Estimates for ideal, clean interfaces

With surrogate r²SCAN+rVV10, we obtain for a BaF2(111) (Fm-3m)/BeSe(111)A (F-43m) junction an interfacial work of separation of 0.68 J m-2. With surrogate r²SCAN+rVV10, we obtain for an Au(110) (Fm-3m)/Ag2SO4(011) (Fddd) junction (remark: this method failed a lab check: work of separation) an interfacial work of separation of 1.24 J m-2. Calculations on a W(100) (Pm-3n)/TbHg(100) (Pm-3m) junction with surrogate r²SCAN+rVV10 yield an interfacial work of separation of 4.09 J m-2. Calculations on Pt3Sn(111) in contact with NiSi(011) (MnP type) with surrogate r²SCAN+rVV10 (remark: this method has passed no lab check, and failed one on pairs that react) yield an interfacial work of separation of 3.18 J m-2. With surrogate r²SCAN+rVV10, we obtain for Fm-3m Co2MnSi(111) on Pm-3m HoTl(111) an interfacial work of separation of 3.41 J m-2. With surrogate r²SCAN+rVV10, we obtain for a NaLuS2(10-14) (R-3m)/LiC(011) (Immm) junction an interfacial work of separation of 0.66 J m-2. With surrogate r²SCAN+rVV10, we obtain for a Ti5Se4(110) (I4/m)/NbRh3(100) (Pm-3m) junction an interfacial work of separation of 2.44 J m-2. With surrogate r²SCAN+rVV10, we obtain for a CuAlO2(01-12) (R-3m)/Cu2ZnSiS4(010) (Pmn2_1) junction an interfacial work of separation of 0.66 J m-2. Calculations on a Cu2GeTe3(010) (Imm2)/CuAl2(211) (I4/mcm) junction with surrogate r²SCAN+rVV10 yield an interfacial work of separation of 1.15 J m-2. With surrogate r²SCAN+rVV10, we obtain for a ZrGe(010) (Pnma)/Ta(110) (Im-3m) junction an interfacial work of separation of 3.62 J m-2. With surrogate r²SCAN+rVV10, we obtain for a LaCuO3(01-12) (R-3c)/CaPtO3(110) (Cmcm) junction (remark: this method failed a lab check: work of separation) an interfacial work of separation of 2.02 J m-2. With surrogate r²SCAN+rVV10, we obtain for Fm-3m YSb(100) on I41md NbP(101) an interfacial work of separation of 1.66 J m-2.